Estimated by a model fitted to DFT

silicon, In_Si bound to a nearest-neighbour Si vacancy with charge -2 by ML-predicted r2SCAN => migration barrier 1.93 eV